Surrogate-model predictions

- α-Ge, Li_Ge-K_i complex: ML-estimated HSE06 complex binding energy with E_F at mid-gap 0.95 eV